{"formula": "V(110)/N-terminated ε-Fe2N-type Ta2N(0001)", "xc": "ML-r2SCAN+rVV10", "film–substrate separation [angstrom]": 1.23}
{"formula": "Cr2Fe4As4Pd10Rh3", "sg": "I4/mmm, No. 139", "xc": "ML-r2SCAN", "interband part of Im ε(ω) at a photon energy of 0.75 eV": 50.0}
{"formula": "AgV2(AsO4)(As2O7)", "sg": "C2/c, No. 15", "xc": "ML-r2SCAN+U", "universal elastic anisotropy (A_U)": 0.96}
{"formula": "Ca2NiGe2S8", "sg": "C2", "xc": "ML-r2SCAN", "average LO phonon energy [meV]": 22.9}